{"compound": "Cs5Ag", "space_group": "P4/n", "method": "ML-DFT-r2SCAN", "longitudinal speed of sound [km s⁻¹]": 2.07}
{"compound": "C16H14O6Sn", "space_group": "P21", "method": "ML-r²SCAN+rVV10", "longitudinal speed of sound [km s⁻¹]": 3.57}
{"compound": "tetragonal SrCuIn", "space_group": "#107", "method": "ML-DFT-r2SCAN", "longitudinal speed of sound [km s⁻¹]": 3.35}
{"compound": "RuPdZn2", "space_group": "P4/mmm", "method": "ML-DFT-r2SCAN", "longitudinal speed of sound [km s⁻¹]": 5.24}
{"compound": "monoclinic Ti2Cu3OsBr18", "space_group": "#15", "method": "ML-r²SCAN+U+rVV10", "longitudinal speed of sound [km s⁻¹]": 2.40}
{"compound": "AgPS2", "space_group": "R-3", "method": "ML-DFT-r2SCAN", "longitudinal speed of sound [km s⁻¹]": 3.54}
{"compound": "monoclinic Ba4Pb3N5", "space_group": "#12", "method": "ML-DFT-r2SCAN", "longitudinal speed of sound [km s⁻¹]": 3.01}
{"compound": "tetragonal Sr2Ca3DyHgAu2", "space_group": "#119", "method": "ML-DFT-r2SCAN", "longitudinal speed of sound [km s⁻¹]": 2.84}
{"compound": "hexagonal Mg2NiCu", "space_group": "#194", "method": "ML-DFT-r2SCAN", "longitudinal speed of sound [km s⁻¹]": 5.31}
{"compound": "triclinic Ca2AlVO6", "space_group": "#1", "method": "ML-r²SCAN+U", "longitudinal speed of sound [km s⁻¹]": 8.43}
{"compound": "monoclinic Ba2GaSnN", "space_group": "#11", "method": "ML-r²SCAN+rVV10", "longitudinal speed of sound [km s⁻¹]": 3.67}
{"compound": "La2Mg3Mn3P4", "space_group": "I-4m2", "method": "ML-DFT-r2SCAN", "longitudinal speed of sound [km s⁻¹]": 5.38}